# Predictions of a model fitted to DFT for materials that may not exist (not simulated directly)

At the ML-HSE06 + spin-orbit coupling level, an In$_{0.5}$Al$_{0.125}$Ga$_{0.375}$As/In$_{0.5}$Ga$_{0.5}$As$_{0.5}$Sb$_{0.5}$ heterostructure, (001) orientation, at the in-plane lattice constant of InP (remark: this method failed a lab check) shows a hole barrier from the first layer into the second of -0.61 eV. At the ML-r2SCAN+rVV10 level, Ag$_2$ZnAlSe$_4$ (100) [#82] shows a surface energy of 0.51 J/m2. According to ML-r2SCAN+U, V$_2$In$_4$Fe$_2$CoF$_{24}$ [#13] has a mean electron mass of 4.1 m_e. According to ML-r2SCAN+U+rVV10, SrCa$_3$Lu$_8$O$_{16}$ (101) [#31] has an ionization energy of 5.12 eV. At the ML-DD-RSH-CAM level, a nitrogen self-interstitial in C$_{14}$H$_{16}$ClNO$_2$ [#4] (remark: further charges may be stable) shows a transition level above valence band (+1/0) of 2.04 eV. According to ML-r2SCAN meta-GGA, Ca$_3$Sc$_2$Ga$_{20}$Ni$_{12}$ [#99] has a predicted band gap of 0.00 eV. At the ML-r2SCAN meta-GGA level, amorphous Zn64As28W8 oxide (remark: a learned potential made the glass) shows a static dielectric constant of 11.8. According to ML-r2SCAN meta-GGA, Cu alloyed with Br (T = 650 K) has a free energy of segregation to grain boundaries of -1.13 eV. According to ML-HSE06 hybrid DFT, SrMg$_3$F$_8$ (011) [#19] (from the bulk band edges) has an ionization energy of 10.14 eV. According to ML-r2SCAN+D3, Si–As–Te–Se glass (10 at.% Si, 24 at.% As, 53 at.% Te and 13 at.% Se) (remark: a learned potential made the glass) has a formation energy of 0.04 eV/atom. According to ML-r2SCAN+rVV10, As–Sb–Se glass (56 at.% As, 16 at.% Sb and 28 at.% Se) (remark: a learned potential made the glass) has a formation energy of 0.03 eV/atom. At the ML-r2SCAN+rVV10 level, a Fm-3m ytterbium (111)/P6$_3$/mmc thallium indium disulfide (0001) junction (remark: this method failed a lab check) shows a work of separation of 1.36 J/m².